formula	space group	method	remark	result
amorphous C:H (62 at.% H, density 2.229 g/cm³)	-	ML-r²SCAN+rVV10	a learned potential made the glass	Young's modulus 256 GPa
amorphous gallium zinc tin oxide (Ga0.45Zn0.28Sn0.27O1.495)	-	ML-r²SCAN+rVV10	a learned potential made the glass	density 5.8 g/cm³
amorphous SiMgON (32 at.% Si, 7.5 at.% Mg, 38.1 at.% O and 22.4 at.% N)	-	ML-HSE06	a learned potential made the glass	predicted gap with tail states 4.4 eV
Sc3Ga	Pnma	ML-r²SCAN	-	plasma frequency 1.3 eV